At the ML-r2SCAN+rVV10 with HSE06 band edges level, the single-layer PtS2/TaN (110) interface (remark: this method failed a lab check) shows an n-type Schottky barrier height of 1.61 eV. According to ML-DFT (r2SCAN), a dilute Sb impurity in Co (space group P63/mmc, #194) has an E_sol relative to the pure solute element of 0.74 eV. According to an ML model of a dielectric-dependent hybrid with spin–orbit coupling, the KNbO3/BaSnxTi1−xO3 (x = 0.25) heterojunction (substrate: PbSnO3(001)) (remark: this method failed a lab check) has a CBO (second layer − the first layer) of 0.43 eV. At the ML-DFT (r2SCAN) level, PtGaRuO6 (110) (space group P42nm, #102) shows an electron work function of 6.75 eV. At the ML-r2SCAN with HSE06 band edges level, the Ti3Ga–InGaAs2 (001) interface (remark: this method failed a lab check) shows an n-type Schottky barrier height of -0.13 eV. According to ML-r2SCAN with hybrid band edges, amorphous Tm2S3 on monolayer MoTe2 (remark: a learned potential made the glass; this method failed a lab check; 4f levels left out) has a conduction band discontinuity (insulator relative to the semiconductor) of 1.41 eV. According to ML-DFT (r2SCAN), Ag3PdF7 (space group Cm, #8) (remark: without LO-TO splitting) has a highest-frequency Γ mode without LO–TO splitting of 542 cm^-1. At the ML-DFT (PBEsol) level, Sc3Te4 (0001) (space group R-3m, #166) shows an electron work function of 4.85 eV. According to ML-DFT (r2SCAN), glassy 76.2SnO2·19Al2O3·4.8PbO (remark: a learned potential made the glass) has an ε(0) of 13.3. According to ML-DFT (r2SCAN), amorphous SiO2/HfO2 with an oxide layer of 75% Ga and 25% La (remark: a learned potential made the glass; this method failed a lab check; the HfO2 is largely crystalline) has a Vth shift of -0.154 V. At the ML-r2SCAN+rVV10 level, monolayer arsenene on Au(111) shows an unrelaxed work of separation W_sep of 0.85 J/m2. According to ML-DFT (r2SCAN), HgGa2SiAs4 (110) (space group Pmn21, #31) has an ionization potential of 5.15 eV. According to ML-DFT (r2SCAN), BaCuZnAl (space group R3m, #160) has a shear modulus of 23.0 GPa. According to ML-r2SCAN+rVV10, Hf28InC24Te8 (0001) (space group P-3m1, #164) has an electron work function of 4.49 eV. According to ML-r2SCAN+rVV10, LiMgP (space group Cmc21, #36) has an isotopically pure average lattice thermal conductivity at room temperature (r2SCAN, BTE) of 5.3 W/mK. At the ML-DFT (r2SCAN) level, CaCoAgGe (space group P4/nmm) shows a plasma energy of 4.03 eV.